Estimated by a model fitted to DFT

Q: What does surrogate r2SCAN+rVV10 give for a film of cubic Ra(100) on tetragonal Ba3SiO5(001) (remark: this method failed a lab check: work of separation)?
A: The work of separation is 0.95 J/m².